* cubic ScPtSb in P213, neutral vacant Pt site (Vac_{Pt}), Pt-rich: ML-r2SCAN meta-GGA energy of formation 2.43 eV
* tetragonal Ca21Y2Zn8Se32 in I4mm, neutral vacant Zn site (Vac_{Zn}), Zn-rich: ML-r2SCAN+rVV10 energy of formation 1.89 eV
* hexagonal NdTi16InBi2Sb2 in P-6m2, neutral vacant In site (Vac_{In}), In-rich: ML-r2SCAN meta-GGA energy of formation 3.14 eV
* Fe2CoInN in P4/mmm, neutral In vacancy, In-rich: ML-r2SCAN meta-GGA energy of formation 1.14 eV
* RbPbSb in P63mc, neutral Sb vacancy, Sb-rich: ML-r2SCAN+rVV10 energy of formation 1.83 eV
* orthorhombic Ba5Co6 in Cmmm, neutral vacant Ba site (Vac_{Ba}), Ba-rich: ML-r2SCAN meta-GGA energy of formation 1.20 eV
* triclinic GaPOSe3 in P1, neutral vacant Se site (Vac_{Se}), Se-rich: ML-r2SCAN meta-GGA energy of formation 1.59 eV
* BaPd2Sn5 in Immm, neutral Sn vacancy, Sn-rich: ML-r2SCAN meta-GGA energy of formation 0.57 eV
* orthorhombic YSbS3 in Pnma, neutral vacant S site (Vac_{S}), S-rich: ML-r2SCAN+rVV10 energy of formation 2.18 eV
* tetragonal NbRhIn2 in I4/mmm, neutral vacant Nb site (Vac_{Nb}), Nb-rich: ML-r2SCAN meta-GGA energy of formation 0.41 eV
* La2SbS5 in Pbam, neutral S vacancy, S-rich: ML-r2SCAN meta-GGA energy of formation 0.50 eV
* monoclinic Ca7Ir6O19 in C2/m, neutral vacant O site (Vac_{O}), O-rich: ML-r2SCAN meta-GGA energy of formation 3.10 eV
* monoclinic Ca6Sr2Mn in C2/m, neutral vacant Ca site (Vac_{Ca}), Ca-rich: ML-r2SCAN meta-GGA energy of formation 0.88 eV
* Gd2ReS6 in C2/c, neutral Gd vacancy, Gd-rich: ML-r2SCAN meta-GGA energy of formation 6.73 eV
* monoclinic Sr2LaSbO6 in P21/c, neutral vacant O site (Vac_{O}), O-rich: ML-HSE06 hybrid DFT energy of formation 4.53 eV
* Hg4Te3S in Pmn21, neutral Hg vacancy, Hg-rich: ML-r2SCAN+rVV10 energy of formation 1.21 eV